Crystal  Symmetry  Method  Result
YbRbSe2  R-3m  ML-r2SCAN+rVV10  total magnetic moment per atom 0.000 Bohr magnetons per atom
Ga2Hf6Y4N5  P21/m  ML-DFT (r2SCAN)  density of electronic states at εF 0.371 per eV per atom
arsenic oxytrifluoride (AsOF3)  P-1  ML-r2SCAN+rVV10 shifted to the HSE06 gap  predicted absorption onset energy minus bandgap 0.231 eV
Ba3AsP  Cmmm  ML-r2SCAN+rVV10  Poisson ratio (ν) 0.319